ZnLiSb (F-43m, #216) by ML-HSE → predicted band gap 1.16 eV